1. F in Cu at 450 K: ML-DFT (r2SCAN) free energy of grain boundary segregation -0.99 eV
2. solid solution of niobium in platinum at a temperature of 900 K: ML-DFT (r2SCAN) free energy of grain boundary segregation -0.04 eV
3. solid solution of boron in molybdenum at a temperature of 800 K: ML-DFT (r2SCAN) free energy of grain boundary segregation -2.91 eV
4. solid solution of aluminum in gold at a temperature of 800 K: ML-DFT (r2SCAN) free energy of grain boundary segregation -0.28 eV
5. Co in Ru at 600 K: ML-DFT (r2SCAN) free energy of grain boundary segregation -0.33 eV
6. solid solution of zinc in tungsten at a temperature of 500 K: ML-DFT (r2SCAN) free energy of grain boundary segregation -0.93 eV
7. solid solution of tungsten in aluminum at a temperature of 400 K: ML-DFT (r2SCAN) free energy of grain boundary segregation -0.37 eV
8. solid solution of sodium in silver at a temperature of 600 K: ML-DFT (r2SCAN) free energy of grain boundary segregation -0.25 eV
9. solid solution of indium in aluminum at a temperature of 750 K: ML-DFT (r2SCAN) free energy of grain boundary segregation -0.50 eV
10. solid solution of beryllium in copper at a temperature of 700 K: ML-DFT (r2SCAN) free energy of grain boundary segregation -0.40 eV
11. Be in Cu at 850 K: ML-DFT (r2SCAN) free energy of grain boundary segregation -0.40 eV
12. solid solution of barium in aluminum at a temperature of 750 K: ML-DFT (r2SCAN) free energy of grain boundary segregation -2.21 eV
13. germanium in hexagonal close-packed cobalt at 650 K: ML-DFT (r2SCAN) free energy of grain boundary segregation -0.28 eV
14. solid solution of hafnium in platinum at a temperature of 450 K: ML-DFT (r2SCAN) free energy of grain boundary segregation -0.09 eV
15. solid solution of magnesium in aluminum at a temperature of 450 K: ML-DFT (r2SCAN) free energy of grain boundary segregation -0.34 eV
16. solid solution of potassium in tungsten at a temperature of 550 K: ML-DFT (r2SCAN) free energy of grain boundary segregation -2.73 eV